1. Zn3NiSb2As2 (P2/m): ML-r²SCAN compression modulus 74 GPa
2. VRu3Pd (P21/m): ML-r²SCAN Drude plasma frequency 3.6 eV
3. actinium magnesium vanadium oxide (Ac2MgVO6) (P2/m, #10): ML-r2SCAN+U formation energy -3.4 eV/atom
4. AgAl4CuKLiS8 (P-1, #2), lithium–copper anti-site defect pair, charge: 0: ML-r²SCAN antisite pair formation energy (nearby sites) 0.0 eV
5. Sr-Zn-Cu compound Sr3Zn8Cu (R-3m, #166), Va_Zn migration, path: the easiest: ML-r2SCAN on a learned potential's paths migration energy barrier 0.5 eV
6. CaMg(TeO3)2 (C2/c): ML-HSE06 ε_inf 3.3
7. silver indium gallium oxide (AgIn2GaO5) (P-6m2, #187): ML-r²SCAN ε_inf 4.5
8. cubic K2Se(111)/hexagonal Ru(10-10), lattice match 3: ML-r2SCAN+rVV10 (remark: this method failed a lab check) work of separation W_sep 1.1 J/m²
9. zirconium hafnium antimonide (Zr6Hf7Sb17) (Fm-3m, #225): ML-r²SCAN compression modulus 88 GPa
10. a-Ga–Ge–Si–Se–S (15 at.% Ga, 28 at.% Ge, 6 at.% Si, 30 at.% Se and 21 at.% S): ML-r2SCAN+D3 (remark: a learned potential made the glass) formation energy -0.3 eV/atom
11. BrFO2 (P2_12_12_1, #19): ML-r²SCAN compression modulus 13 GPa
12. CsI3O13V2 (Ima2, #46): ML-r²SCAN compression modulus 36 GPa